Estimates, from a fitted model

Columns: ML-estimated average atomic volume [Å³/atom]; ML-estimated Vickers hardness [HV]; ML-estimated melting temperature T_m [kelvin]
Ba2YHfN6 is 16.30, 824, 1813
PbC3Bi7H4 is 21.7, 157, 556
MoHoK2PO8 is 15.86, 358, 1262